# Estimates from a network trained on simulations for known or invented materials (not calculations)

[ML-r2SCAN meta-GGA] Ca2Sc2Sn3 (P42/mmc): ħω_p (intraband, unscreened) = 1.94 eV
[ML-r2SCAN meta-GGA] Ba2Pt6AsB (#166): ħω_p (intraband, unscreened) = 2.81 eV